Estimates from a network trained on simulations for known or invented materials (not simulated directly)

ML-r²SCAN run on Ti5Rh3 (space group P4/mmm) finished: mean interband ε″ (800–2500 nm) = 46.1
ML-r²SCAN run on orthorhombic Y₆RuAu₅ (space group Cmmm) finished: mean interband ε″ (800–2500 nm) = 26.2